Estimates for ideal, clean interfaces

Pm-3m PdCu3(100) on P63/mmc ZrNi3(0001)
functional: ML-predicted r²SCAN+rVV10
interfacial work of separation: 3.79 J/m^2

cubic TiC(100)/rock-salt PaN(111) interface
functional: ML-predicted r²SCAN+rVV10
interfacial work of separation: 3.48 J/m^2

AlB2-type YbSi2(11-20)/hexagonal BN(0001) interface
functional: ML-predicted r²SCAN+rVV10
remark: this method failed a lab check: work of separation
interfacial work of separation: 0.48 J/m^2

Pm-3m LaPd3(110) on F-43m ZnS(100)
functional: ML-predicted r²SCAN+rVV10
remark: this method failed a lab check: work of separation
interfacial work of separation: 1.96 J/m^2

I4/mmm RbAgO(110) on P-3m1 Ge2Sb2Te5(0001)
functional: ML-predicted r²SCAN+rVV10
interfacial work of separation: 0.34 J/m^2

B2 VTc(111)/C15 LuIr2(100) interface
functional: ML-predicted r²SCAN+rVV10
interfacial work of separation: 4.75 J/m^2

Fd-3m LuIr2(100) on Fm-3m LaS(100)
functional: ML-predicted r²SCAN+rVV10
interfacial work of separation: 2.13 J/m^2

film of Co(0001) on Ti-terminated Ti2AlN(0001)
functional: ML-predicted r²SCAN+rVV10
remark: this method has passed no lab check, and failed one on pairs that react
interfacial work of separation: 5.26 J/m^2